Estimates, from a fitted model

Each compound, then its ML-estimated average volume per atom [Å³]
Ga2 Ge1 Zn5, 16.9
In1 Na3 O8 V2, 13.3
Ga2 N4 Sr3, 16.0
NaV3Te2O12, 13.5
Ge10 Nd6 Pt18 Rh1 Yb1, 17.9
F3 I2 Ni2 O7, 12.7
Eu6 Mn23, 17.9
La1 Mo2 O8 Rb1, 15.5
MnH6C6N4, 11.6
F6 Fe3 H6 Ir1 P1, 10.5
Ce1 Cs2 Dy1 S4, 31
Cs2 Cu4 O15 V4, 14.6
Ca3Al3V4O16, 11.5
F10 Fe2 H2 S1 Sr2, 13.0
As1 Fe10 O28 Sc7, 11.1
Sr0.9Ca0.1O, 16.7
Nd0.25Pr0.75PdW2O8 (space group No. 13), 13.3
B6 Ba1 F2 S24 Si3 Y6 (space group No. 143), 19.7
F23 Ge3 I1 O6 Sb1, 15.2
Br7 Ce2 Rb1, 34
Al1 Ge2 La1, 22
Ce1 Pt1 Sb2, 24
Tm2MgTiO6, 11.2
Ca3 Mg1 O12 Ti4, 10.9